Machine-learning estimates for known or invented materials (not calculations).

Q: What does ML-r2SCAN+rVV10 give for C$_{34}$H$_{22}$N$_{6}$Te$_{14}$Zn$_{4}$ (P$\bar{1}$, #2)?
A: The modulus of rigidity is 6 GPa.

Task: estimate the ML-r2SCAN meta-GGA result for YNbSi$_{3}$ (P6$_{3}$/mmc, #194).
Answer: modulus of rigidity 80 GPa

Q: What does ML-r2SCAN meta-GGA give for MgCu$_{3}$Si$_{2}$ (Immm, #71)?
A: The modulus of rigidity is 46 GPa.

Task: estimate the ML-r2SCAN meta-GGA result for KCa$_{2}$Ir$_{2}$Y$_{4}$Si$_{6}$ (I4/mmm, #139).
Answer: modulus of rigidity 37 GPa

Q: What does ML-r2SCAN meta-GGA give for Y$_{4}$Se$_{2}$S (R$\bar{3}$m, #166)?
A: The modulus of rigidity is 38 GPa.

Q: What does ML-r2SCAN meta-GGA give for Sr$_{2}$La$_{5}$Mg$_{5}$Pb$_{6}$ (P4/mmm, #123)?
A: The modulus of rigidity is 31 GPa.

Q: What does ML-r2SCAN meta-GGA give for Ta4W2C5 (C2/m)?
A: The modulus of rigidity is 181 GPa.

Task: estimate the ML-r2SCAN meta-GGA result for CrNiAs$_{2}$ (Pmn2$_{1}$, #31).
Answer: modulus of rigidity 65 GPa

Q: What does ML-r2SCAN+rVV10 give for Sc$_{3}$NTe$_{3}$ (P6$_{3}$/m, #176)?
A: The modulus of rigidity is 27 GPa.

Q: What does ML-r2SCAN meta-GGA give for TiPbSi$_{10}$N$_{16}$ (Pm, #6)?
A: The modulus of rigidity is 111 GPa.

Q: What does ML-r2SCAN+rVV10 give for La$_{6}$CTe$_{2}$S$_{3}$ (C2/m, #12)?
A: The modulus of rigidity is 42 GPa.

Q: What does ML-r2SCAN meta-GGA give for Zr3Mn6Si8Pd4 (R3m)?
A: The modulus of rigidity is 71 GPa.